Surrogate-model predictions

o-hafnia [Pca2₁, #29], pair made of a manganese interstitial defect and a nickel interstitial defect (Mnᵢ–Niᵢ)
functional: ML-HSE
remark: shallow levels aren't counted
(4-/5-) thermodynamic transition level below the conduction band edge: 0.1 eV

4H-silicon carbide, pair made of chlorine at the carbon position and tellurium at the carbon position (ClC–TeC)
functional: ML-estimated HSE
remark: shallow levels aren't counted
(0/-) thermodynamic transition level below the conduction band edge: 0.28 eV

monoclinic IGZO [P2/m, #10], pair made of sodium at the zinc position and an iron interstitial defect (Na_Zn–Feᵢ), ordered mixed crystal
functional: surrogate HSE
remark: shallow levels aren't counted
(+/0) thermodynamic transition level below the conduction band edge: 0.88 eV

monoclinic gallium(III) oxide, pair made of a hydrogen interstitial defect and a lithium interstitial defect (Hᵢ–Liᵢ)
functional: surrogate HSE
remark: shallow levels aren't counted
(2+/0) thermodynamic transition level below the conduction band edge: 0.12 eV

gallium arsenide, pair made of niobium at the gallium position and a carbon interstitial defect (Nb_Ga–Cᵢ)
functional: ML-HSE
remark: shallow levels aren't counted
(0/-) thermodynamic transition level below the conduction band edge: 0.23 eV

bixbyite In2O3 [Ia-3], P on O's site next to Zn on In's site
functional: ML-HSE
remark: shallow levels aren't counted
(2+/0) thermodynamic transition level below the conduction band edge: 0.29 eV

molybdenite (molybdenum disulphide) [P6₃/mmc, #194], pair made of a lithium interstitial defect and a molybdenum self-interstitial (Liᵢ–Moᵢ)
functional: estimated HSE
remark: shallow levels aren't counted
(3+/2+) thermodynamic transition level below the conduction band edge: 0.99 eV

diamond (carbon), pair made of a beryllium substitutional and a tungsten substitutional (BeC–WC)
functional: ML-estimated HSE
remark: shallow levels aren't counted
(2+/+) thermodynamic transition level below the conduction band edge: 5.07 eV

A-type lanthana, pair made of antimony at the lanthanum position and a hydrogen interstitial defect (Sb_La–Hᵢ)
functional: ML-estimated HSE
remark: shallow levels aren't counted
(-/3-) thermodynamic transition level below the conduction band edge: 0.99 eV

CaF2 [Fm-3m], Sc on Ca's site next to a vacancy of F
functional: ML-predicted HSE
remark: shallow levels aren't counted
(+/0) thermodynamic transition level below the conduction band edge: 1.91 eV

m-zirconium dioxide, pair made of tantalum at the zirconium position and a cobalt interstitial defect (Ta_Zr–Coᵢ)
functional: ML-HSE
remark: shallow levels aren't counted
(+/0) thermodynamic transition level below the conduction band edge: 0.88 eV

gallium antimonide, pair made of iron at the gallium position and a vacant gallium site (FeGa–VGa)
functional: ML-predicted HSE
remark: shallow levels aren't counted
(0/-) thermodynamic transition level below the conduction band edge: 0.66 eV

beta-silicon nitride, pair made of boron at the silicon position and an iron interstitial defect (B_Si–Feᵢ)
functional: ML-estimated HSE
remark: shallow levels aren't counted
(0/-) thermodynamic transition level below the conduction band edge: 1.74 eV

gallium nitride, pair made of copper at the gallium position and a vacant gallium site (CuGa–VGa)
functional: ML-HSE
remark: shallow levels aren't counted
(0/-) thermodynamic transition level below the conduction band edge: 1.86 eV

silicon, pair made of a manganese interstitial defect and a silicon self-interstitial (Mnᵢ–Siᵢ)
functional: surrogate HSE
remark: shallow levels aren't counted
(0/-) thermodynamic transition level below the conduction band edge: 0.01 eV

C-type scandia, pair made of strontium at the scandium position and a nickel interstitial defect (Sr_Sc–Niᵢ)
functional: estimated HSE
remark: shallow levels aren't counted
(2+/+) thermodynamic transition level below the conduction band edge: 4.6 eV

tetragonal STO, pair made of a fluorine interstitial defect and an iron interstitial defect (Fᵢ–Feᵢ)
functional: ML-estimated HSE
remark: shallow levels aren't counted
(+/0) thermodynamic transition level below the conduction band edge: 1.68 eV

cubic boron arsenide [F-43m, #216], pair made of molybdenum at the boron position and silicon at the boron position (MoB–SiB)
functional: estimated HSE
remark: shallow levels aren't counted
(+/0) thermodynamic transition level below the conduction band edge: 0.14 eV

gallium phosphide, pair made of a fluorine interstitial defect and a vanadium interstitial defect
functional: ML-HSE
remark: shallow levels aren't counted
(0/-) thermodynamic transition level below the conduction band edge: 0.15 eV

rhombohedral LaAlO3 [R-3c], Mn on Al's site next to Zn on La's site
functional: ML-estimated HSE
remark: shallow levels aren't counted
(3+/2+) thermodynamic transition level below the conduction band edge: 5.15 eV

rutile tin dioxide [P4₂/mnm, #136], pair made of barium at the tin position and a vacant tin site (BaSn–VSn)
functional: surrogate HSE
remark: shallow levels aren't counted
(0/-) thermodynamic transition level below the conduction band edge: 1.16 eV

magnesium oxide, pair made of scandium at the magnesium position and a lithium interstitial defect (Sc_Mg–Liᵢ)
functional: estimated HSE
remark: shallow levels aren't counted
(+/0) thermodynamic transition level below the conduction band edge: 0.42 eV

rutile titanium dioxide [P4₂/mnm, #136], pair made of strontium at the titanium position and a hydrogen interstitial defect (Sr_Ti–Hᵢ)
functional: ML-HSE
remark: shallow levels aren't counted
(-/2-) thermodynamic transition level below the conduction band edge: 0.1 eV

tetragonal hafnium silicate [I4₁/amd, #141], pair made of potassium at the hafnium position and titanium at the silicon position (KHf–TiSi)
functional: ML-estimated HSE
remark: shallow levels aren't counted
(3-/4-) thermodynamic transition level below the conduction band edge: 1.25 eV

α-aluminum oxide [R-3c, #167], pair made of chlorine at the oxygen position and iron at the aluminum position (ClO–FeAl)
functional: ML-estimated HSE
remark: shallow levels aren't counted
(2+/+) thermodynamic transition level below the conduction band edge: 7.37 eV

alpha-quartz SiO2 [P3221], P on O's site next to interstitial N
functional: estimated HSE
remark: shallow levels aren't counted
(+/0) thermodynamic transition level below the conduction band edge: 4.68 eV

cubic boron nitride, pair made of beryllium at the boron position and gallium at the boron position (BeB–GaB)
functional: surrogate HSE
remark: shallow levels aren't counted
(0/-) thermodynamic transition level below the conduction band edge: 5.36 eV

monoclinic ordered Hf₀.₅Zr₀.₅O₂ [Pc, #7], pair made of phosphorus at the oxygen position and phosphorus at the zirconium position (PO–PZr), ordered mixed crystal
functional: ML-estimated HSE
remark: shallow levels aren't counted
(6+/4+) thermodynamic transition level below the conduction band edge: 3.68 eV

CuAu-I ordered In₀.₅Ga₀.₅As [P-4m2, #115], pair made of cadmium at the indium position and a cobalt interstitial defect (Cd_In–Coᵢ), ordered mixed crystal
functional: surrogate HSE
remark: shallow levels aren't counted
(+/0) thermodynamic transition level below the conduction band edge: 0.28 eV

sinoite (disilicon dinitride oxide), pair made of lutetium at the silicon position and zirconium at the silicon position (LuSi–ZrSi)
functional: estimated HSE
remark: shallow levels aren't counted
(0/-) thermodynamic transition level below the conduction band edge: 5.05 eV

aluminum nitride, pair made of lithium at the aluminum position and a cobalt interstitial defect (Li_Al–Coᵢ)
functional: ML-estimated HSE
remark: shallow levels aren't counted
(0/-) thermodynamic transition level below the conduction band edge: 2.87 eV